Estimated by a model fitted to DFT

compound, theory, remark, work of separation W_sep [J m-2]
ErMg (110) on top of Cr₂AlC (0001), estimated r2SCAN+rVV10, -, 3.5
Cmcm NbB(010) on I-42d MgGeP2(110), estimated r2SCAN+rVV10, this method failed a lab check: work of separation, 3.4